* silver bismuth selenide [Pnma, No. 62], In_{Bi}: ML-HSE (remark: further charges may be stable) transition level above valence band (+1/0) 0.16 eV
* KCuMgTe2 [P3m1, No. 156]: ML-r²SCAN electronic permittivity 6.29
* CuCr2O6 [P-1]: ML-r2SCAN+U, with HSE06's ε∞ static dielectric constant 9.3
* hexagonal YCu5(0001)/wurtz-stannite Cu2HgSiSe4(110): ML-r2SCAN+rVV10 (remark: this method failed a lab check) work of separation 1.56 J/m²